Neural-network predictions for possibly hypothetical materials.

Crystal	Theory	Remark	Zero-frequency dielectric constant
a-Ge35As7In58	ML-r²SCAN	a learned potential made the glass	27.7
amorphous Ge26Sb25As9Si40	ML-r²SCAN	a learned potential made the glass	20.3
amorphous B60Si22Ba18 oxide	ML-r²SCAN	a learned potential made the glass	6.25
a-Ti0.47La0.31Si0.22O1.507N0.225	ML-r²SCAN	a learned potential made the glass	21.1
amorphous 51.6Al2O3–22.2SiO2–19TiO2–7.1Y2O3 (mol%)	ML-r²SCAN	a learned potential made the glass	10.0
amorphous Ge40Sn39Ag21 oxide	ML-r²SCAN	a learned potential made the glass	12.4
amorphous 37La2O3–33Al2O3–30Ta2O5 (mol%)	ML-r²SCAN	a learned potential made the glass	17.7
amorphous Hf58Ge17Ti15Zr10 oxide	ML-r²SCAN	a learned potential made the glass	18.1
amorphous 80.7SnO2–13.6Ga2O3–5.7MgO (mol%)	ML-r²SCAN	a learned potential made the glass	13.9
amorphous Ge40La6Se54	ML-r²SCAN	a learned potential made the glass	18.6
amorphous 76.5ZrO2–9.3Ga2O3–14.2TiO2 (mol%)	ML-r²SCAN	a learned potential made the glass	22.2
amorphous 73.6ZnO–14.5MgO–8.3WO3–3.6Al2O3 (mol%)	ML-r²SCAN	a learned potential made the glass	12.9
amorphous Zn57C25In18 oxide	ML-r²SCAN	a learned potential made the glass	12.0
amorphous 41B2O3–29.9P2O5–29.1GeO2 (mol%)	ML-r²SCAN	a learned potential made the glass	4.65
amorphous 51.4SnO2–11.7Ga2O3–21.2ZnO–15.6TeO2 (mol%)	ML-r²SCAN	a learned potential made the glass	14.2
a-As18Se54Te28	ML-r²SCAN	a learned potential made the glass	17.8
amorphous Zn72Sr10Nb10Zr8 oxide	ML-r²SCAN	a learned potential made the glass	15.8
amorphous 56.8SiO2–29.5MgO–13.6Al2O3 (mol%)	ML-r²SCAN	a learned potential made the glass	6.31
a-N47Si53 (mass density 2.994 g cm⁻³)	ML-r²SCAN	a learned potential made the glass	11.2
a-Ge34P21Si11S34	ML-r²SCAN	a learned potential made the glass	14.6
amorphous 79In2O3–21Y2O3 (mol%)	ML-r²SCAN	a learned potential made the glass	16.6
amorphous Hf34Sr31Pb28Al7 oxide	ML-r²SCAN	a learned potential made the glass	17.0
amorphous In73Si21Zr6 oxide	ML-r²SCAN	a learned potential made the glass	13.9
amorphous Zr92Sr8 oxide	ML-r²SCAN	a learned potential made the glass	22.9
amorphous Zn42Sn31Hf15Te12 oxide	ML-r²SCAN	a learned potential made the glass	15.5
amorphous Si95Zr5 oxynitride with 48% N	ML-r²SCAN	a learned potential made the glass	6.70
amorphous Ga19Ge7Ca74	ML-r²SCAN	a learned potential made the glass	14.5
a-B0.51Si0.49O0.537N0.805	ML-r²SCAN	a learned potential made the glass	5.47
a-Si0.93Hf0.07O1.479N0.347	ML-r²SCAN	a learned potential made the glass	5.21
amorphous 54SnO2–35ZnO–11ZrO2 (mol%)	ML-r²SCAN	a learned potential made the glass	15.5
amorphous 42.9Y2O3–34.3HfO2–22.9ZrO2 (mol%)	ML-r²SCAN	a learned potential made the glass	19.9
amorphous B46Si45Ni9 oxide	ML-r²SCAN	a learned potential made the glass	3.88